Estimates, from a fitted model

Columns: ML-estimated out-of-plane lattice constant [nm]; ML-estimated volume per atom [Å³]; ML-estimated compression modulus [GPa]
LaGaH5Cl6O5N (P3c1, trigonal) | 0.925 16.90 19
BaCaGe (P63/mmc) | 1.146 33.3 32
Mn2Cu2FeSi3 (P63/mcm, hexagonal) | 0.557 12.18 150
LaSb0.86Bi0.14Te (P4/nmm, tetragonal) | 1.101 30.9 61
Na0.24K0.76Ag2PS4 (I-42m, tetragonal) | 0.889 22.3 44
LuFeCoSi2 (I4/mmm, tetragonal) | 0.974 14.45 150
NdCd3Bi2 (P-3m1) | 0.722 27.7 48
In0.4Ni2.6Sn2S2 (R-3m, rhombohedral) | 1.711 16.94 90